compound; theory; remark; work of separation [J/m²]
Sb(0001)/Zr-terminated SrZrO3(010) interface; ML-r2SCAN+rVV10; this method failed a lab check; 0.4
RuAl(110)/Pt-terminated PtCoO2(0001) interface; ML-r2SCAN+rVV10; this method failed a lab check; 5.6
Ag(001)/TaC(110) interface; ML-r2SCAN+rVV10; this method failed a lab check; 2.5
Sb(0001) on ZnGa2O4(001) (spinel structure); ML-r2SCAN+rVV10; this method failed a lab check; 0.5
Ta(110) on WO3(010) (monoclinic tungsten trioxide structure); ML-r2SCAN+rVV10; this method failed a lab check; 2.7
Co(0001)/Pb-terminated PbTiO3(100) interface; ML-r2SCAN+rVV10; this method failed a lab check; 1.0
Cr(110)/β-silicon nitride-structured Si3N4(0001) interface; ML-r2SCAN+rVV10; this method failed a lab check; 3.0
Ru(0001)/MoSi-terminated Mo5Si3(110) interface; ML-r2SCAN+rVV10; this method failed a lab check; 5.0
Y(0001)/Hf-terminated HfB2(0001) interface; ML-r2SCAN+rVV10; this method failed a lab check; 3.1
TiN(001)/corundum-structured Al2O3(11−20) interface; ML-r2SCAN+rVV10; this method failed a lab check; 1.1
Pt3Sn(111)/BaO(110) interface; ML-r2SCAN+rVV10; this method failed a lab check; 1.4
Sn(100) on Sr-ended SrHfO3(101) (orthorhombic perovskite structure); ML-r2SCAN+rVV10; this method failed a lab check; 0.7
Ca(111)/LiYF4(112) interface; ML-r2SCAN+rVV10; this method failed a lab check; 0.6
Sn(100)/LiGaO2(100) interface; ML-r2SCAN+rVV10; this method failed a lab check; 1.2
Pt(001)/LaGaO3(100) interface; ML-r2SCAN+rVV10; this method failed a lab check; 1.6
Sn(100)/BaO(001) interface; ML-r2SCAN+rVV10; this method failed a lab check; 0.7
Au(001)/BeO(10−10) interface; ML-r2SCAN+rVV10; this method failed a lab check; 0.6
In(101) on Ta-ended TaB2(0001) (aluminium diboride structure); ML-r2SCAN+rVV10; this method failed a lab check; 3.2
Pd(111)/brookite-structured TiO2(001) interface; ML-r2SCAN+rVV10; this method failed a lab check; 1.2
Fe(110)/CaF2(111) interface; ML-r2SCAN+rVV10; this method failed a lab check; 0.5
Sc(0001) on Ta2O5(110) (B-type pentoxide structure); ML-r2SCAN+rVV10; this method failed a lab check; 3.0
NiAl(110)/Sr-terminated SrSnO3(010) interface; ML-r2SCAN+rVV10; this method failed a lab check; 1.0
In(101)/HfGeO4(112) interface; ML-r2SCAN+rVV10; this method failed a lab check; 1.3
Rh(111)/B-terminated HfB2(0001) interface; ML-r2SCAN+rVV10; this method failed a lab check; 5.2